# Properties predicted by machine learning for possibly hypothetical materials (not calculations)

Calculations on In1 Te3 Y4 (P2/c, no. 13) with ML-r2SCAN yield a Young's modulus of 84 GPa.

With ML-r2SCAN, we obtain for Ca1 Cs1 Li1 Nb1 Sb3 (P2$_{1}$, no. 4) a Young's modulus of 27.5 GPa.

With ML-r2SCAN, we obtain for PtRhAg2 (P4/mmm) a Young's modulus of 153 GPa.

Calculations on O8 W1 (I4/m, no. 87) with ML-r²SCAN+rVV10 yield a Young's modulus of 37.6 GPa.